Machine-learning estimates, not calculations

Crystal, Symmetry, Case, Theory, Remark, Trap depth Ec − Et (+/-) [eV]
monoclinic HfO₂, "P2₁/c, monoclinic", Be-for-Hf substitution paired with a Nb-for-Hf substitution, estimated HSE06, shallow levels aren't counted, 4.5